According to ML-r2SCAN+rVV10, orthorhombic VTiSrTl5S8 (P2_12_12) has an electron effective mass of 3.2 m_e.
According to ML-DD-RSH-CAM, O vacancy in C4H10N2O10Zn (C2/c) (remark: further charges may be stable) has a transition level above valence band (+1/0) of 3.07 eV.
At the ML-DFT-r2SCAN level, orthorhombic Ta2BaO6 (C222_1) (at 300 kelvin) shows an isotopically pure lattice thermal conductivity of 2.35 W/(m K).
According to ML-r2SCAN+rVV10, meridianiite-type MgCrO4·11H2O has an electron effective mass of 28 m_e.
At the ML-r2SCAN+rVV10 level, the Sb(0001)/1L MoTe2 junction shows a unrelaxed work of separation of 0.27 J/m².
According to ML-DFT-PBEsol, hexagonal V3Nb2Ge (P6_3/mmc) has a resistivity at 300 K of 70 μΩ cm.
At the ML-r2SCAN+U and HSE06 level, cubic NbCrBa2O6 (Fm-3m) shows an electronic permittivity of 4.92.
At the ML-HSEsol level, rhombohedral Bi2SrTe4 (R-3m) shows a predicted band gap of 1.03 eV.
At the ML-DFT-r2SCAN level, tetragonal Pd3VSc4 (P4/mmm) shows a bulk modulus of 105 GPa.
At the ML-DFT-r2SCAN level, the (010) surface of Ba2BeAs2 (Ibam) shows a surface energy of 0.38 J/m2.
At the ML-r2SCAN+rVV10 level, monoclinic BiAlBa2O (P2_1/m) (at 300 kelvin) shows an isotopically pure lattice thermal conductivity of 2.14 W/(m K).
At the ML-DFT-HSE06 level, the (10-1) face of monoclinic VMgAgO4 (C2) (from the bulk band edges) shows an ionization potential of 7.59 eV.
At the ML-DFT-r2SCAN level, amorphous Ga66La34 oxynitride with 21% N (remark: a learned potential made the glass) shows a formation energy of -2.34 eV/atom.
According to ML-DFT-r2SCAN, a dilute Ni dopant in fcc Rh has a heat of solution from its element of 0.16 eV.
According to ML-DFT-HSE06, amorphous (SiO2)0.744(La2O3)0.093(Ta2O5)0.07(TiO2)0.093 (remark: a learned potential made the glass) has a predicted gap with tail states of 4.98 eV.
According to ML-r2SCAN+rVV10, the (010) face of monoclinic GaSi15AgSe19S (Cc) has an ionization potential of 5.44 eV.
At the ML-DFT-r2SCAN level, Pd3Cu3Ir (Cmmm) shows a predicted band gap of 0.00 eV.
According to ML-r2SCAN+rVV10, the (001) face of monoclinic CrZnCsTe3 (P2_1/m) has a surface energy of 0.34 J/m2.
At the ML-r2SCAN+rVV10 level, the (11-1) face of triclinic Hf6Sr5Si4Se10N10 (P1) shows an ionization potential of 5.08 eV.
According to ML-r2SCAN+U, the (010) face of triclinic V4LaO10 (P-1) (from the bulk band edges) has an ionization potential of 5.68 eV.
At the ML-DFT-r2SCAN level, triclinic Sc2SiSe5 (P-1) shows a predicted band gap of 1.38 eV.
At the ML-r2SCAN+U and HSE06 level, Rb2K3PuO6 (C2/m) shows a static dielectric constant of 9.6.
According to ML-r2SCAN+rVV10 with HSE06 band edges, Sn(100) on WO3(−101) (monoclinic tungsten trioxide structure) has an electron barrier of 0.00 eV.
At the ML-r2SCAN+rVV10 level, the Pd(111)/ZrN(110) interface (remark: this method failed a lab check) shows a work of separation of 3.86 J/m².